crystal	symmetry	case	functional	remark	result
Ti2Al7Cu25GeB2	P2	-	ML-r2SCAN meta-GGA	-	ω_p 3.2 eV
YB2 (11-20) [P6/mmm] on a MoO3 (100) [Pnma] substrate	-	-	ML-r²SCAN+rVV10	this method failed a lab check	ideal work of separation 2.9 J/m²
(Bi0.4In0.34Ga0.26)2O3 glass	-	-	ML-r²SCAN+rVV10	a learned potential made the glass	Young's modulus (Y) 68 GPa
Ti12H10Dy2O16	P-1	-	ML-r²SCAN+rVV10	-	effective mass (holes) 8 m0
Sr-Zn-Ga-Au compound Sr2Zn6Ga5Au7	I-4m2	-	ML-r2SCAN meta-GGA	-	bulk resistivity at room temperature 30 micro-ohm cm
Ba2OCl2	Ibam	-	ML-HSE06 hybrid DFT	-	high-frequency dielectric constant 3.0
Sr-Mg-Zn compound SrMg11Zn	C2/m	-	ML-r2SCAN meta-GGA	-	ω_p 4.7 eV
ScSbSe3	P21/c	-	ML-r²SCAN+rVV10	-	effective mass (holes) 0.8 m0
V3Sn (100) [Pm-3n] on a Sb2Te3 (0001) [R-3m] substrate	-	-	ML-r²SCAN+rVV10	this method failed a lab check	ideal work of separation 1.9 J/m²
LiBaB3S6	Cc	(010)-oriented surface	ML-r²SCAN+rVV10	-	surface energy 0.4 J/m²
Ca2B3C2	Cmmm	-	ML-r2SCAN meta-GGA	-	rigidity modulus 62 GPa
B-P-Zr-O glass (cation ratio B:P:Zr = 70:18:12)	-	-	ML-r2SCAN meta-GGA	a learned potential made the glass	ε_s 5.1
iron oxide Fe2O3	R-3c	O-site Se	ML-PBE0	further charges may be stable	(0/1-) charge transition level above the VBM 3.3 eV
Tb-Ni-Zn compound TbNiZn11	P2/m	-	ML-r2SCAN meta-GGA	-	rigidity modulus 55 GPa
Sc solute in hcp Co at 400 K	-	-	ML-r2SCAN meta-GGA	-	intergranular segregation free energy -0.8 eV
Hf-Pd-Ir compound Hf5Pd4Ir	P4/mmm	-	ML-r2SCAN meta-GGA	-	ω_p 5.2 eV
zirconium tungsten gold oxide Zr9W2AuO24	P21/m	-	ML-r2SCAN meta-GGA	-	rigidity modulus 76 GPa
Pr-Ni-Zn compound Pr2Ni3Zn	P-3m1	neutral vacancy on the Zn sublattice, under zinc-rich conditions	ML-r2SCAN meta-GGA	-	formation energy 1.4 eV
Be4ZnCd3Te6Se2	P-1	-	ML-r²SCAN+rVV10	-	enthalpy of formation -0.5 eV per atom
Si0.78125Ge0.21875/Si on Ge(110)	-	-	ML-HSE06 with spin–orbit coupling	this method failed a lab check	VBO (first layer relative to the second layer) 0.1 eV
Ga (111) [Cmce]/HgMgO2 (11-1) [C2/m], lattice match 2	-	-	ML-r²SCAN+rVV10 with HSE06 band edges	this method failed a lab check	n-SBH 0.6 eV
MoO2Br2	Cm	(100)-oriented surface	ML-r2SCAN meta-GGA	-	E_vac − E_VBM 7.2 eV
Cmce BaB2Se6(001) on F-43m InP(100), fit 4	-	-	ML-r²SCAN+rVV10 with HSE06 band edges	-	VBO (film relative to the substrate) -1.0 eV
Sc3Se2	Cm	-	ML-r²SCAN+rVV10	-	rigidity modulus 43 GPa